Machine-learning estimates for real and hypothetical materials (not first-principles results)

## SrZn₂Se₃ in C2, no. 5
ML-r²SCAN+rVV10 results
bulk modulus: 44.4 GPa

## Ir₂P(111)/PbZrO₃(001) stack
ML-r²SCAN+rVV10 with HSE06 band edges results
remark: this method failed a lab check
electron barrier: 1.54 eV

## Ba₂MnPuS₅ in Cmc2₁, no. 36
ML-r²SCAN+rVV10 results
shear modulus: 23.0 GPa

## amorphous aluminum magnesium titanium oxide (Al₀.₆₆Mg₀.₃₂Ti₀.₀₂O₁.₃₅)
an ML model of a learned potential results
density: 2.88 g/cm³

## BaC₂O₄ in C2/m, no. 12
ML-r2SCAN results
bulk modulus: 41.2 GPa

## NiSi₂(111) contact to ML α-In₂Se₃ (tetrahedral In down)
ML-r²SCAN+rVV10 with HSE06 band edges results
remark: this method failed a lab check
electron barrier: 0.51 eV

## Ca6C5 in C2/m, (10-1) surface
ML-r2SCAN results
work function: 2.78 eV

## R-3 MgTiO3(0001) on Cmc21 BaMgF4(010)
ML-r²SCAN+rVV10 with HSE06 band edges results
valence offset (film less substrate): 2.83 eV